Please note that all values here are machine-learned estimates of the indicated method's results, not actual calculations or measurements. Some random noise has been added.

Our ML-HSE06 estimate of the E_bind (neutral defects, positive if bound) for Nb on Si's site next to interstitial Mn in 4H-SiC (P63mc) is about 1.0 eV.
For a vacancy–Co defect pair (V$_{\mathrm{In}}$–Co$_{\mathrm{In}}$) in bixbyite In$_{2}$O$_{3}$ (Ia$\bar{3}$), the E$_{bind}$ for neutral defects (energy released on pairing) expected from ML-HSE06 is 0.68 eV.
Checked the ML-HSE06 Eb (neutral pair from neutral constituents, positive = bound) for Te on O's site next to interstitial Ti in bixbyite In2O3 (Ia-3) and got 0.1 eV.
Question: For a defect pair of a ruthenium dopant on a zinc site and interstitial cobalt in cubic ZnS, what is the binding energy for neutral defects (positive = bound) in ML-HSE06? Answer: 1.9 eV.
Method: ML-HSE06; property: association energy for neutral pair from neutral constituents (positive means attraction); structure: a Re–Ta defect pair (Re_In–Taᵢ) in zinc-blende InP (F4̄3m); value: 1.6 eV.
Applied to the palladium–nitrogen complex (Pd_i–N_i) in HfSiO4 (hafnium orthosilicate) (I4_1/amd, tetragonal), ML-HSE06 gives the E_bind (neutral defects, positive means attraction) as 4.57 eV.
With exchange and correlation described by ML-HSE06, the binding energy Eb (neutral defects, energy released on pairing) for the vacancy–Pt complex (VY–PtY) in C-type Y₂O₃ is about 1.6 eV.
With exchange and correlation described by ML-HSE06, the binding energy Eb (positive means attraction) for neutral pair from neutral constituents for C on Zn's site next to interstitial Ru in wurtzite ZnO (P63mc) is 3.20 eV.
Turning to the Al_B–P_B pair in cubic boron monoarsenide (F-43m), the ML-HSE06 binding energy (positive if they attract) (between neutral defects) amounts to 1.0 eV.
Method: ML-HSE06; property: binding energy (positive if they attract) (between neutral defects); structure: Mo on Si's site next to interstitial Ta in 4H-SiC (P63mc); value: 3.33 eV.
In ML-HSE06, the pairing energy for neutral pair from neutral constituents (energy cost of separating the pair) associated with the N–Mo complex (N<sub>O</sub>–Mo<sub>i</sub>) in B4 ZnO is 3.5 eV.
Q: What is the ML-HSE06 E_bind for neutral defects (positive = bound) for the Na_La–C_O complex in rhombohedral LAO? A: 0.5 eV.
Question: For a Br(O)-Be(Zr) pair in zircon (ZrSiO4), what is the binding energy for neutral pair from neutral constituents (energy released on pairing) in ML-HSE06? Answer: about 7.17 eV.
